Estimates for ideal, clean interfaces

- I4₁/amd Sn(100)/Pnma SrHfO₃(001) junction: ML-estimated r2SCAN+rVV10 (remark: this method failed a lab check: work of separation) work per unit area to separate the interface into two free surfaces 0.8 J/m^2
- Cmcm ScGe(001)/Fm3̄m CaF₂(111) junction: ML-estimated r2SCAN+rVV10 (remark: this method failed a lab check: work of separation) work per unit area to separate the interface into two free surfaces 0.7 J/m^2
- Fm3̄m LaSe(100)/Pnma SrNbO₃(010) junction: ML-estimated r2SCAN+rVV10 work per unit area to separate the interface into two free surfaces 1.3 J/m^2
- Fm3̄m PbSe(100)/Pm3̄m BaZrO₃(110) junction: ML-estimated r2SCAN+rVV10 work per unit area to separate the interface into two free surfaces 0.9 J/m^2